Approximate values from a learned model for known or invented materials:

When amorphous Zn89N7In3As1 oxide is calculated with ML-r²SCAN+rVV10 (remark: a learned potential made the glass), the density is 5.47 g/cm³.

When a substitutional Li impurity at the Zn site (Li_Zn) in cubic ordered Mg₀.₇₅Zn₀.₂₅Te (P-43m) (at the allowed chemical potentials that minimize its formation energy) is calculated with ML-r²SCAN+rVV10 with HSE06 band edges (remark: further charges may be stable), the formation energy with Fermi level in mid gap is 0.09 eV.

When monoclinic LaSbSiO₆ (P2₁/c) is calculated with ML-r²SCAN, the electron effective mass is 0.67 electron masses.

When a dilute Y solute in Bi (R-3m) is calculated with ML-r²SCAN+rVV10, the heat of solution from its element is -0.85 eV.

When tetragonal K₂ZnSnSe₄ (P4/nbm) is calculated with ML-r²SCANh, the electronic permittivity is 4.93.

We ran ML-RPBE on orthorhombic In₃SbTe₂(0 1 0) (Immm) and found that its work function is 4.19 eV.

When amorphous Dy0.8Si0.2O1.6 on SiGe is calculated with ML-r²SCAN with hybrid band edges (remark: a learned potential made the glass; this method failed a lab check; 4f levels left out), the electron barrier is 2.32 eV.

When In₀.₆₃Zn₀.₂₄Al₀.₁₃O₁.₃₈ glass is calculated with ML-r²SCAN (remark: a learned potential made the glass), the static dielectric constant is 14.6.

We ran ML-HSE06 on the (131) surface of Li3Al2SbO6 (C2/m) (from the bulk band edges) and found that its ionization energy is 5.15 eV.

When LiBaSF (P4/nmm) is calculated with ML-HSE06, the estimated band gap is 4.11 eV.

When a substitutional Si impurity at the B site (Si_B) in rhombohedral ordered Cs₀.₅Na₀.₅BH₄ (R-3m) is calculated with ML-r²SCAN with HSE06 band edges (remark: further charges may be stable), the transition level above valence band (+1/0) is 4.97 eV.

When the (011) surface of NbNi2Ir (Cmcm) is calculated with ML-r²SCAN, the work function is 4.79 eV.

When amorphous Se82Y18 oxynitride with 14% N is calculated with ML-r²SCAN (remark: a learned potential made the glass), the estimated gap with tail states is 2.72 eV.

When BaCaPb (Pnma) is calculated with ML-r²SCAN, the mean lattice thermal conductivity with one isotope of each element at 300 K by the Boltzmann equation in r2SCAN is 1.44 W/(m K).

We ran ML-HSE06 on tetragonal Na₂ZnSi₄ (P-4m2) and found that its estimated band gap is 0.72 eV.

When RuSbS (Pbca) is calculated with ML-r²SCAN, the electronic permittivity is 18.5.

When the S–V exchange defect in trigonal TiV₄₃S₉ (P31m) (charge: 0) is calculated with ML-r²SCAN, the energy to exchange two nearby atoms is 1.67 eV.

We ran ML-r²SCAN on trigonal CdHfN₂ (P3m1) and found that its bulk modulus is 176 GPa.

When the (111) surface of Ag2PS5 (Cm) is calculated with ML-r²SCAN+rVV10, the surface energy is 0.28 J/m².

We ran ML-r²SCAN with HSE06 band edges on S on the Cu site (S_Cu) in orthorhombic Cu₂HgSiSe₂S₂ (Fmm2) (remark: further charges may be stable) and found that its transition level above valence band (0/-1) is 0.62 eV.

When cubic Ag₃Bi₈Au₃ (Fd-3m) is calculated with ML-r²SCAN, the shear modulus is 12.5 GPa.

When N on Te's site in InGeTe3 (R-3) (in the growth that favours it most) is calculated with ML-r²SCAN+rVV10 with HSE06 band edges (remark: further charges may be stable), the formation energy with Fermi level in mid gap is 3.29 eV.

When Te₀.₆₈Se₀.₂₂Ge₀.₁ glass is calculated with ML-r²SCAN+rVV10 (remark: a learned potential made the glass), the density is 5.31 g/cm³.

We ran ML-HSE06 on interstitial O (Oᵢ) in cubic ordered K₀.₅Na₀.₅TaO₃ (Fm-3m) (remark: further charges may be stable) and found that its transition level above valence band (+1/0) is 0.93 eV.

We ran ML-r²SCAN on cubic Mn₄(SO₄)Se (P2₁3) and found that its estimated band gap is 1.23 eV.

When monoclinic SrSnV₂O₈ (C2/c) is calculated with ML-DD-r²SCANH with spin-orbit coupling, the estimated band gap is 6.20 eV.

When a pair of P_Ta and Ta_P antisite defects in hexagonal Ta₂CP (P6₃/mmc) (charge: 0) is calculated with ML-r²SCAN, the energy to exchange two nearby atoms is 8.20 eV.

We ran ML-r²SCAN on Ga7SbP2 (I4/mmm) and found that its estimated band gap is 0.00 eV.

When LuAg3 (Pm-3m) is calculated with ML-r²SCAN, the estimated band gap is 0.00 eV.

When the In₀.₃₁₂₅Ga₀.₆₈₇₅As₀.₁₈₇₅Sb₀.₈₁₂₅–In₀.₈₁₂₅Al₀.₀₆₂₅Ga₀.₁₂₅As heterointerface (substrate: GaSb(001)) is calculated with ML-HSE06+SOC (remark: this method failed a lab check), the electron barrier from the first layer into the second is -0.50 eV.

When a Sr₃Sn₂O₇ (100)/silicon (100) junction is calculated with ML-r²SCAN+rVV10 (remark: this method failed a lab check), the work of separation is 1.31 J/m².

When a vacancy on the Li sublattice (V_Li) in tetragonal LiPaN₂ (I4₁/amd) is calculated with ML-HSE06 (remark: further charges may be stable), the transition level above valence band (+1/0) is 0.16 eV.